Rough figures, taken from calculations and perturbed at random

monoclinic Ga2O3, Fe_Ga-Al_Ga | approximate DFT-HSE06 | transition level above valence band (+1/0): 0.41 eV
β-Si3N4, Ge_Si-Al_Si | approximate DFT-HSE06 (remark: Al_Si–Ge_Si(-3) has rearranged away from the named sites; some electrons of Al_Si–Ge_Si(-3) may be the host's own) | transition level above valence band (-1/-3): 5.31 eV
GaN, Sc_Ga-O_N | approximate DFT-HSE06 | binding energy (positive if they attract) (between neutral defects): 0.05 eV
HfZrO4 [Pc], C_O-C_O, ordered alloy | approximate DFT-HSE06 (remark: a level of C_O–C_O may be missing) | binding energy (positive if they attract) (C_O(-2) + C_O(0) → C_O–C_O(-2)): 3.03 eV